crystal; symmetry; theory; Im ε_inter at ħω = 0.75 eV
Ba3CaSi4Pd2Ru6; P4/mmm, #123; ML-r²SCAN; 30